Machine-learning estimates, not calculations

| formula | theory | remark | work per unit area to separate the interface into two free surfaces [J m⁻²] |
|---|---|---|---|
| film of Fddd TiGe2(010) on Pnnm FeAs2(101) | surrogate r2SCAN+rVV10 | this method failed a lab check: work of separation | 2.17 |
| Im-3m Na(100) on Pm-3m VTc(110) | surrogate r2SCAN+rVV10 | - | 1.25 |
| film of Fm-3m Na2Se(110) on Fm-3m RbCl(100) | surrogate r2SCAN+rVV10 | - | 0.39 |
| film of P6/mmm TiB2(0001) on Pm-3m NdZn(111) | surrogate r2SCAN+rVV10 | - | 4.45 |
| film of Cmcm CaAg(001) on P21/c Co2Al9(101) | surrogate r2SCAN+rVV10 | - | 2.01 |
| film of Pnma Ni3B(001) on Fm-3m Ar(100) | surrogate r2SCAN+rVV10 | this method failed a lab check: work of separation | 0.2 |
| film of R-3m CdCl2(0001) on I4/mmm Ca4P2O(101) | surrogate r2SCAN+rVV10 | - | 0.38 |
| I4/mcm Mo2B(001) on Pm-3m TlCl(100) | surrogate r2SCAN+rVV10 | this method failed a lab check: work of separation | 0.65 |